Calculated results with some random noise added

Crystal; System; Theory; Thermodynamic charge transition level (+2/+1) from the valence band [eV]
bixbyite Y2O3; aluminum on the yttrium site paired with silicon at an yttrium site; approximate HSE06; 0.5